ML estimates for materials that may not exist

When Ba2LaVO6 in Fm-3m is calculated with an ML model of an optimally tuned hybrid with spin-orbit coupling, the predicted band gap is 3.27 eV.